Source of all values: a machine-learned model estimating the named method's output, not calculations or measurements. Some random noise has been added.

Here the relaxed work of separation (cost per unit area of detaching the film, with the impurity on the more favourable face) for Pt(001) bonded to MgO(110) (rock salt type) with an amount of Zr equivalent to 0.55 ML in between (remark: not checked against measurements) is given by ML-estimated r2SCAN meta-GGA as about 2.2 J/m2.
Checked the ML-estimated r2SCAN meta-GGA work of adhesion (energy per area to part the interface into relaxed surfaces, leaving the impurity where the energy is lower) for the Mo(110)-on-Pd2Si(10-11) (Fe2P type) interface carrying S at 2/3 monolayer coverage (remark: not checked against measurements) and got 0.6 J/m2.
At the ML-estimated HSE06 hybrid DFT level, the binding energy (positive if they attract) (between neutral defects) for the Ru–Cr complex (Ru_Sn–Crᵢ) in α-SnO is about 2.05 eV.
The short answer is that the ML-estimated HSE06 hybrid DFT binding energy Eb (positive = bound) for neutral pair from neutral constituents for Ag(i)-N(O) in A-lanthana is 3.85 eV.
Based on ML-estimated HSE06 hybrid DFT, the pair binding energy for neutral pair from neutral constituents (energy released on pairing) for a complex of Cr in an interstitial position and Mn in an interstitial position in zinc-blende Si<sub>0.5</sub>Ge<sub>0.5</sub> (modeled as an ordered alloy) is estimated at about 1.2 eV.
The entry for the In(101)/B-terminated VB2(0001) (aluminium diboride type) interface after the addition of a sheet density of 7.2e14 Ti atoms per cm² (remark: this method has passed no lab check, and failed one on pairs that react) records the ML-estimated r²SCAN+rVV10 relaxed work of separation as 2.74 J/m2.
Note on a complex of one vacancy and one Ga and three Bi on adjoining lattice sites in Ge (germanium): total association energy (energy released when the vacancy and all dopants come together, all species neutral) with ML-estimated HSE06 hybrid DFT is 5.4 eV.
